Estimated by a model fitted to DFT

ML-hybrid DFT (HSE06) gives a Si–In defect pair (SiZr–InZr) in monoclinic zirconia a binding energy (positive if they attract) (Fermi level at the host's own trapped hole's level) of 0.48 eV.
ML-hybrid DFT (HSE06) gives a Zr–Sn defect pair (ZrMo–SnMo) in molybdenite (molybdenum disulfide) (P63/mmc, no. 194) a binding energy (positive if they attract) (Sn_Mo(-1) + Zr_Mo(-2) → Sn_Mo–Zr_Mo(-3)) of -0.69 eV.
ML-predicted hybrid DFT (HSE06) gives a Mo–As defect pair (MoHf–AsO) in polar orthorhombic hafnium oxide (Pca21, no. 29) a binding energy (positive if they attract) (As_O(+3) + Mo_Hf(+2) → As_O–Mo_Hf(+5)) of -0.41 eV.
estimated hybrid DFT (HSE06) predicts that vanadium at an interstitial site next to a substitutional In impurity in c-silicon has a binding energy (positive if they attract) (In_Si(-1) + vanadium_i(+1) → In_Si–vanadium_i(0)) of 0.7 eV.
estimated hybrid DFT (HSE06) predicts that a K–H defect pair (K_i–H_i) in 4H-silicon carbide (P63mc, no. 186) has a binding energy (positive if they attract) (between neutral defects) of 2.83 eV.
ML-estimated hybrid DFT (HSE06) gives Be on Si's site next to interstitial vanadium (V, which isn't a vacancy) in α-quartz SiO2 (P3221) a binding energy (positive if they attract) (between neutral defects) of 7.97 eV.